Output of a DFT surrogate for materials that may not exist.

Within ML-r2SCAN, the a-HfSiO₄/Sr₃Ni interface, with 2 interfacial O atoms per nm² (remark: a learned potential made the glass) is found to have a unrelaxed work of separation of 2.34 J/m².
the a-HfO₂/Os₃Ba interface was studied in ML-r2SCAN (remark: a learned potential made the glass), where its unrelaxed work of separation equals 1.94 J/m².
Within ML-r2SCAN, the a-Al₂O₃/W₃Ti interface (remark: a learned potential made the glass) is found to have a unrelaxed work of separation of 2.98 J/m².
the a-HfO₂/W₃Hf interface was studied in ML-r2SCAN (remark: a learned potential made the glass), where its unrelaxed work of separation equals 3.45 J/m².
the a-HfO₂/crystalline Zr₃Nb interface, with 2 interfacial O atoms per nm² was studied in ML-r2SCAN (remark: a learned potential made the glass), where its unrelaxed work of separation equals 3.67 J/m².
Within ML-r2SCAN, the a-Al₂O₃/crystalline YZrN₂ interface (remark: a learned potential made the glass) is found to have a unrelaxed work of separation of 1.92 J/m².
the a-HfO₂/crystalline Ta₃Mo interface was studied in ML-r2SCAN (remark: a learned potential made the glass), where its unrelaxed work of separation equals 3.22 J/m².
the a-ZrO₂/largely disordered Nb₃Cu interface, with 4.5 interfacial O atoms per nm² was studied in ML-r2SCAN (remark: a learned potential made the glass), where its unrelaxed work of separation equals 3.36 J/m².
Within ML-r2SCAN, the a-Al₂O₃/crystalline MgMo interface (remark: a learned potential made the glass) is found to have a unrelaxed work of separation of 2.35 J/m².
the a-ZrO₂/Fe₃Ti interface, with 4.5 interfacial O atoms per nm² was studied in ML-r2SCAN (remark: a learned potential made the glass), where its unrelaxed work of separation equals 3.69 J/m².
Within ML-r2SCAN, the a-ZrO₂/crystalline HfNbC₂ interface (remark: a learned potential made the glass) is found to have a unrelaxed work of separation of 2.04 J/m².
the a-HfO₂/largely disordered ZnTi interface was studied in ML-r2SCAN (remark: a learned potential made the glass), where its unrelaxed work of separation equals 3.34 J/m².